Surrogate-model predictions

When CaO(100) [Fm-3m] grown on GdTaO4(010) [P2/c] is calculated with estimated r²SCAN+rVV10, the W_sep is 0.7 J/m².
When P4/nmm Ta2Se(001) on Imm2 SrSi6N8(100) is calculated with estimated r²SCAN+rVV10 (remark: this method failed a lab check: work of separation), the W_sep is 0.7 J/m².
We ran estimated r²SCAN+rVV10 on Nb2O5(100) [C2/c] grown on CaMg2N2(0001) [P-3m1] and found that its W_sep is 1.1 J/m².
When BaSb2O6(10-11) [P-31m] grown on GaF3(01-12) [R-3c] is calculated with estimated r²SCAN+rVV10, the W_sep is 0.9 J/m².
When BaS3(100) [P-421m] grown on TiPtSn(100) [F-43m] is calculated with estimated r²SCAN+rVV10, the W_sep is 1.8 J/m².
We ran estimated r²SCAN+rVV10 on BiVO4(010) [C2/c] grown on ScN(100) [Fm-3m] and found that its W_sep is 1.1 J/m².
When Pm-3m BaSnO3(100) on P-4m2 AlGaAs2(100) [zincblende (110)] is calculated with estimated r²SCAN+rVV10, the W_sep is 1.6 J/m².
We ran estimated r²SCAN+rVV10 on PrH2(111) [Fm-3m] grown on Cr3C(001) [Pnma] and found that its W_sep is 2.8 J/m².
When the V(110)/KCl(110) (rock salt structure) interface is calculated with estimated r²SCAN+rVV10 (remark: this method failed a lab check: a work of adhesion's change between two substrates), the W_sep is 0.6 J/m².
When Y(0001) on Ti-ended Ti2SC(0001) (211 MAX structure) is calculated with estimated r²SCAN+rVV10 (remark: this method has passed no lab check, and failed one on pairs that react), the W_sep is 2.9 J/m².
We ran estimated r²SCAN+rVV10 on AcH2(110) [Fm-3m] grown on ZrO2(110) [Pca21] (remark: this method failed a lab check: work of separation) and found that its W_sep is 1.5 J/m².
When P42/mnm RuO2(101) on Pnma Cr3C(010) is calculated with estimated r²SCAN+rVV10, the W_sep is 5.7 J/m².